Estimates from a network trained on simulations (not first-principles results):

Within ML-r2SCAN+rVV10 with HSE06 band edges, Zr on the Y site (ZrY) in rhombohedral S4SnY2 [No. 166] (in the growth regime where the defect forms most readily) (remark: further charges may be stable) is found to have an energy of defect formation with the Fermi level at the gap centre of 0.35 eV.
Within ML-r2SCAN with HSE06 band edges, W on the Nb site (WNb) in tetragonal LuNbO4 [No. 88] (in the growth regime where the defect forms most readily) (remark: further charges may be stable) is found to have an energy of defect formation with the Fermi level at the gap centre of -1.18 eV.
Within an ML model of the study of a defect (r2SCAN+rVV10, against HSE06's band edges), a Ni interstitial defect (Ni_i) in tetragonal AlCuMg2Te4 [No. 82] (remark: further charges may be stable) is found to have a defect formation energy (DFE) with E_F at the center of the band gap, under defect-favoring growth conditions of 1.57 eV.
Within an ML model of the study of a defect (r2SCAN, against HSE06's band edges), a H interstitial defect (H_i) in tetragonal BeCN2 [No. 122] (remark: further charges may be stable) is found to have a defect formation energy (DFE) with E_F at the center of the band gap, under defect-favoring growth conditions of 2.20 eV.
Within ML-r2SCAN with HSE06 band edges, a N self-interstitial (N_i) in orthorhombic ordered Ga0.25Al0.75N [No. 31] (in the growth regime where the defect forms most readily) (remark: further charges may be stable) is found to have an energy of defect formation with the Fermi level at the gap centre of 5.87 eV.
O vacancy in MnNb4O12 [P1] was studied in an ML model of the study of a defect (r2SCAN+rVV10, against HSE06's band edges) (remark: further charges may be stable), where its defect formation energy (DFE) with E_F at the center of the band gap, under defect-favoring growth conditions equals 0.06 eV.
Within ML-r2SCAN with HSE06 band edges, Ge on Al's site in YAl3O6 [P21/c] (in the growth that favours it most) (remark: further charges may be stable) is found to have an energy of defect formation with the Fermi level at the gap centre of 0.46 eV.
Interstitial H in Na2O2·8H2O [C2/c] (in the growth that favours it most) was studied in ML-r2SCAN with HSE06 band edges (remark: further charges may be stable), where its energy of defect formation with the Fermi level at the gap centre equals 0.87 eV.
Within ML-r2SCAN with HSE06 band edges, Pb on Ti's site in TiPb2O4 [P42/mbc] (in the growth that favours it most) (remark: further charges may be stable) is found to have an energy of defect formation with the Fermi level at the gap centre of 1.06 eV.
Mg on the In site (MgIn) in trigonal Cu2GaInO4 [No. 164] (in the growth regime where the defect forms most readily) was studied in ML-r2SCAN with HSE06 band edges (remark: further charges may be stable), where its energy of defect formation with the Fermi level at the gap centre equals -0.16 eV.
Zn on the Si site (ZnSi) in cubic perovskite O3SiSr was studied in an ML model of the study of a defect (r2SCAN, against HSE06's band edges, with one trapped carrier's self-interaction removed) (remark: further charges may be stable), where its defect formation energy (DFE) with E_F at the center of the band gap, under defect-favoring growth conditions equals -1.14 eV.
Within ML-r2SCAN with HSE06 band edges, Eu on the Ca site (EuCa) in monoclinic Ca2Mn3O8 [No. 12] (in the growth regime where the defect forms most readily) (remark: further charges may be stable) is found to have an energy of defect formation with the Fermi level at the gap centre of -0.08 eV.
Interstitial H in In2HfO5 [Pnma] (in the growth that favours it most) was studied in ML-r2SCAN with HSE06 band edges (remark: further charges may be stable), where its energy of defect formation with the Fermi level at the gap centre equals -0.25 eV.
Al on the In site (AlIn) in orthorhombic InS3Sb [No. 62] (in the growth regime where the defect forms most readily) was studied in ML-r2SCAN+rVV10 with HSE06 band edges (remark: further charges may be stable), where its energy of defect formation with the Fermi level at the gap centre equals 0.21 eV.
Within ML-r2SCAN with HSE06 band edges, Ca on Zn's site in CdZnS2 [Pmc21] (in the growth that favours it most) (remark: further charges may be stable) is found to have an energy of defect formation with the Fermi level at the gap centre of 0.77 eV.
Mg on Y's site in YMo2SbO9 [C2/c] (in the growth that favours it most) was studied in ML-r2SCAN with HSE06 band edges (remark: further charges may be stable), where its energy of defect formation with the Fermi level at the gap centre equals 1.14 eV.
Within ML-r2SCAN+rVV10 with HSE06 band edges, As on the S site (AsS) in trigonal Bi2InK2RbS6 [No. 164] (in the growth regime where the defect forms most readily) (remark: further charges may be stable) is found to have an energy of defect formation with the Fermi level at the gap centre of 1.17 eV.
Within ML-r2SCAN with HSE06 band edges, a P self-interstitial (P_i) in tetragonal AsBi2O8P [No. 83] (in the growth regime where the defect forms most readily) (remark: further charges may be stable) is found to have an energy of defect formation with the Fermi level at the gap centre of 4.65 eV.
Al on the Ga site (AlGa) in hexagonal GaN [No. 186] (in the growth regime where the defect forms most readily) was studied in ML-r2SCAN with HSE06 band edges (remark: further charges may be stable), where its energy of defect formation with the Fermi level at the gap centre equals -0.02 eV.
The S vacancy (VS) in rhombohedral As4In4SZn [No. 160] (in the growth regime where the defect forms most readily) was studied in ML-r2SCAN+rVV10 with HSE06 band edges (remark: further charges may be stable), where its energy of defect formation with the Fermi level at the gap centre equals 1.28 eV.
La on the Ba site (LaBa) in monoclinic Au3BaGaS4 [No. 14] (in the growth regime where the defect forms most readily) was studied in ML-r2SCAN+rVV10 with HSE06 band edges (remark: further charges may be stable), where its energy of defect formation with the Fermi level at the gap centre equals 1.17 eV.
Within ML-r2SCAN with HSE06 band edges, C on Sb's site in NbSbO4 [Pna21] (in the growth that favours it most) (remark: further charges may be stable) is found to have an energy of defect formation with the Fermi level at the gap centre of 2.51 eV.
Within an ML model of the study of a defect (r2SCAN+rVV10, against HSE06's band edges), O on the F site (OF) in tetragonal AgFSeSr [No. 129] (remark: further charges may be stable) is found to have a defect formation energy (DFE) with E_F at the center of the band gap, under defect-favoring growth conditions of 0.38 eV.
Within ML-r2SCAN with HSE06 band edges, Se on the N site (SeN) in cubic N4Si3 [No. 227] (in the growth regime where the defect forms most readily) (remark: further charges may be stable) is found to have an energy of defect formation with the Fermi level at the gap centre of 5.11 eV.
A H interstitial defect (H_i) in monoclinic NaSb [No. 14] was studied in an ML model of the study of a defect (r2SCAN, against HSE06's band edges) (remark: further charges may be stable), where its defect formation energy (DFE) with E_F at the center of the band gap, under defect-favoring growth conditions equals 1.48 eV.
The Tb vacancy (VTb) in rhombohedral CsS2Tb [No. 166] (in the growth regime where the defect forms most readily) was studied in ML-r2SCAN+rVV10 with HSE06 band edges (remark: further charges may be stable), where its energy of defect formation with the Fermi level at the gap centre equals 2.95 eV.
A H interstitial defect (H_i) in monoclinic Ag2CdSe3SiTe [No. 8] was studied in an ML model of the study of a defect (r2SCAN+rVV10, against HSE06's band edges) (remark: further charges may be stable), where its defect formation energy (DFE) with E_F at the center of the band gap, under defect-favoring growth conditions equals 1.51 eV.
Within ML-r2SCAN with HSE06 band edges, Br on the S site (BrS) in orthorhombic Ir2S3 [No. 60] (in the growth regime where the defect forms most readily) (remark: further charges may be stable) is found to have an energy of defect formation with the Fermi level at the gap centre of 2.36 eV.
N on the Y site (NY) in monoclinic LuO3Y [No. 5] (in the growth regime where the defect forms most readily) was studied in ML-r2SCAN with HSE06 band edges (remark: further charges may be stable), where its energy of defect formation with the Fermi level at the gap centre equals 5.54 eV.
The Li vacancy (VLi) in monoclinic Cs2InLiMgSn3 [No. 12] (in the growth regime where the defect forms most readily) was studied in ML-r2SCAN with HSE06 band edges (remark: further charges may be stable), where its energy of defect formation with the Fermi level at the gap centre equals 0.33 eV.
Within ML-r2SCAN with HSE06 band edges, a Cl interstitial defect (Cl_i) in orthorhombic Al3CuN5P [No. 20] (in the growth regime where the defect forms most readily) (remark: further charges may be stable) is found to have an energy of defect formation with the Fermi level at the gap centre of 7.14 eV.
Sc on Ge's site in Ag6GeO4(SO4) [I41/amd] was studied in an ML model of the study of a defect (r2SCAN, against HSE06's band edges) (remark: further charges may be stable), where its defect formation energy (DFE) with E_F at the center of the band gap, under defect-favoring growth conditions equals 2.26 eV.